GaLiS6Si2 [Cc, no. 9] | ML-HSEsol | electronic permittivity 4.4
BaAg2F8 [I422] | ML-DFT-HSE06 | electronic permittivity 2.4